1. hexagonal AlN (101̄0)/tetragonal LaCuOS (101) interface: ML-r²SCAN+rVV10 with HSE06 band edges valence band offset E_v(AlN) − E_v(LaCuOS) -1.65 eV
2. ML PtTe₂/Ti (0001) interface: ML-r²SCAN+rVV10 unrelaxed work of adhesion 2.27 J/m2